Estimates for ideal, clean interfaces

compound & theory & remark & work of separation [J/m²] \\
\hline
Ra(100) grown on Ba$_{3}$SiO$_{5}$(001) & ML-estimated r²SCAN+rVV10 & this method failed a lab check: work of separation & 1 \\